Estimates for ideal, clean interfaces

1. Fd-3m LaRu2(100) on Fm-3m NaH(100): ML-predicted r2SCAN+rVV10 (remark: this method failed a lab check: work of separation) interface separation energy 1.12 J m⁻²
2. Pd₂Si(101̄0) on a RbErS₂(101̄4) substrate: ML-predicted r2SCAN+rVV10 (remark: this method failed a lab check: work of separation) interface separation energy 0.94 J m⁻²
3. Cs(111) on an Au(111) substrate: ML-predicted r2SCAN+rVV10 interface separation energy 1.19 J m⁻²
4. DyH₂(110) on a Zr₂Ni(110) substrate: ML-predicted r2SCAN+rVV10 interface separation energy 2.2 J m⁻²